## cubic Ni3Ge (110)/chalcopyrite MgGeP2 (110) Schottky contact
ML-r2SCAN+rVV10 with HSE06 band edges results
remark: this method failed a lab check
n-SBH: 1.04 eV

## tetragonal TiAl (101)/orthorhombic PbCl2 (001) Schottky contact
ML-r2SCAN+rVV10 with HSE06 band edges results
remark: this method failed a lab check
n-SBH: 0.75 eV

## B1 LaBi (100)/cubic AlP (110) Schottky contact
ML-r2SCAN+rVV10 with HSE06 band edges results
remark: this method failed a lab check
n-SBH: 0.62 eV

## face-centered cubic Pd (110)/monoclinic RuS2 (111) Schottky contact
ML-r2SCAN+rVV10 with HSE06 band edges results
remark: this method failed a lab check
n-SBH: 0.57 eV

## Fm-3m Cu(100) on F-43m BP(110), fit 2
ML-r2SCAN+rVV10 with HSE06 band edges results
remark: this method failed a lab check
n-SBH: 1.28 eV

## cubic V3Sn (110)/cubic MgS (100) Schottky contact
ML-r2SCAN+rVV10 with HSE06 band edges results
remark: this method failed a lab check
n-SBH: 0.58 eV

## tetragonal TaAs (001)/cubic Mg2Ge (111) Schottky contact
ML-r2SCAN+rVV10 with HSE06 band edges results
remark: this method failed a lab check
n-SBH: -0.06 eV

## cubic AuZn (100)/monoclinic Zn3Mo2O9 (001) Schottky contact
ML-r2SCAN+rVV10 with HSE06 band edges results
remark: this method failed a lab check
n-SBH: 1.08 eV

## hexagonal NbSe2 (0001)/tetragonal AgInS2 (103) Schottky contact
ML-r2SCAN+rVV10 with HSE06 band edges results
remark: this method failed a lab check
n-SBH: 0.71 eV

## Pm-3n Nb3Te(110) on F-43m GaN(100)
ML-r2SCAN+rVV10 with HSE06 band edges results
remark: this method failed a lab check
n-SBH: 0.82 eV

## cubic Cu3Au (100)/low-BaSi2O5 (100) Schottky contact
ML-r2SCAN+rVV10 with HSE06 band edges results
remark: this method failed a lab check
n-SBH: 2.69 eV

## P63/mmc Hf(10-11) on I-42m Cu2HgSiTe4(001)
ML-r2SCAN+rVV10 with HSE06 band edges results
remark: this method failed a lab check
n-SBH: 0.46 eV

## monoclinic ZrTe3 (001)/monoclinic Nb2O5 (001) Schottky contact
ML-r2SCAN+rVV10 with HSE06 band edges results
remark: this method failed a lab check
n-SBH: 0.57 eV

## cubic BaMoO3 (100)/tetragonal MgF2 (100) Schottky contact
ML-r2SCAN+rVV10 with HSE06 band edges results
remark: this method failed a lab check
n-SBH: 2.24 eV

## tetragonal Hf5Te4 (110)/cubic NbRuSb (110) Schottky contact
ML-r2SCAN+rVV10 with HSE06 band edges results
remark: this method failed a lab check
n-SBH: 0.41 eV

## tetragonal Mo3B2 (100)/cubic ZnAl2O4 (110) Schottky contact
ML-r2SCAN+rVV10 with HSE06 band edges results
remark: this method failed a lab check
n-SBH: 2.34 eV

## cubic YSe (100)/cubic BAs (110) Schottky contact
ML-r2SCAN+rVV10 with HSE06 band edges results
remark: this method failed a lab check
n-SBH: 1.54 eV

## hexagonal HfB2 (0001)/rhombohedral B6P (0001) Schottky contact
ML-r2SCAN+rVV10 with HSE06 band edges results
remark: this method failed a lab check
n-SBH: 1.18 eV

## Pm-3m NiAl(110) on F-43m AlAs(110)
ML-r2SCAN+rVV10 with HSE06 band edges results
remark: this method failed a lab check
n-SBH: 0.67 eV

## hexagonal Zr5Si3 (10-10)/α-Li2O (111) Schottky contact
ML-r2SCAN+rVV10 with HSE06 band edges results
remark: this method failed a lab check
n-SBH: 2.42 eV

## hexagonal Ti2AlC (0001)/tetragonal Nd2O2Te (103) Schottky contact
ML-r2SCAN+rVV10 with HSE06 band edges results
remark: this method failed a lab check; 4f levels left out
n-SBH: 0.18 eV

## body-centered cubic Na (110)/cubic CsH (100) Schottky contact
ML-r2SCAN+rVV10 with HSE06 band edges results
remark: this method failed a lab check
n-SBH: 0.39 eV

## trigonal Ag2F (01-11)/cubic La2O3 (110) Schottky contact
ML-r2SCAN+rVV10 with HSE06 band edges results
remark: this method failed a lab check
n-SBH: 2.82 eV

## face-centered cubic Au (100)/half-Heusler YPtSb (110) Schottky contact
ML-r2SCAN+rVV10 with HSE06 band edges results
remark: this method failed a lab check
n-SBH: 0.69 eV